All results below come from a machine-learned surrogate that estimates what the named method would give; none is a calculation or measurement. Some random noise has been added.

The ML-predicted HSE06 hybrid DFT data give the pair binding energy (neutral defects, positive if bound) for a copper–gallium defect pair (Cu_Ge–Ga_Si) in zinc-blende SiGe (compositionally ordered alloy) as 0.2 eV.
With the ML-predicted HSE06 hybrid DFT functional, the incremental binding energy (separate cluster and interstitial minus the combined complex, all neutral) for the complex formed when interstitial S joins the vacancy-centred As3V cluster in diamond-cubic Ge works out to 1.43 eV.
ML-predicted HSE06 hybrid DFT puts the interstitial trapping energy for the complex formed when Ni at an interstitial site joins a cluster of two N substituted next to a vacancy in germanium (Ge) (remark: all defects neutral) at about 2.6 eV.
We consider diamond cubic Si (Fd-3m) containing one Li atom in an interstitial position attached to the vacancy-centred BeV cluster, for which the ML-predicted HSE06 hybrid DFT interstitial trapping energy (energy before capture minus energy after, neutral charge states throughout) is about 1.73 eV.
Based on ML-predicted HSE06 hybrid DFT, the binding energy (energy released on pairing) for neutral pair from neutral constituents for vanadium on a lattice site neighboring cobalt on a lattice site in Si is estimated at about 2.59 eV.
Result for the complex formed by B at an interstitial site and a substitutional Sr impurity at the Ge site in zinc-blende Si0.5Ge0.5 (chemically ordered alloy), ML-predicted HSE06 hybrid DFT level, binding energy (positive if they attract) (between neutral defects): 3.3 eV.
[ML-predicted HSE06 hybrid DFT] The overall binding energy for the TeSV cluster in α-Ge (remark: all defects neutral) is 4.42 eV.
According to ML-predicted HSE06 hybrid DFT, the E_b for neutral defects (energy released on pairing) for interstitial Cl next to interstitial Ta in diamond-cubic Ge (Fd-3m) equals about 0.26 eV.
Based on ML-predicted HSE06 hybrid DFT, the incremental interstitial binding energy for the Li_i defect held at a complex of one vacancy and four N on adjoining lattice sites in diamond-cubic germanium (remark: all defects neutral) is estimated at 2.3 eV.
For the binding energy (positive if they attract) (between neutral defects) of substitutional platinum on the germanium site paired with a vanadium interstitial defect in zinc-blende Si₀.₅Ge₀.₅ (F4̄3m, cubic, long-range-ordered alloy), ML-predicted HSE06 hybrid DFT yields 1.9 eV.
The short answer is that the ML-predicted HSE06 hybrid DFT pairing energy (energy released on pairing) for neutral pair from neutral constituents for the La-Ba pair (La_Ge–Ba_Si) in zinc-blende SiGe (F-43m, no. 216, ordered alloy phase) is about 2.2 eV.
Applied to substitutional In complexed with the vanadium interstitial in silicon-I, ML-predicted HSE06 hybrid DFT gives the association energy for neutral defects (positive if bound) as 1.75 eV.
Result for B on Ge's site next to Y on Ge's site in zinc-blende SiGe (F-43m, an ordered alloy), ML-predicted HSE06 hybrid DFT level, pairing energy for neutral pair from neutral constituents (positive means attraction): 1.2 eV.
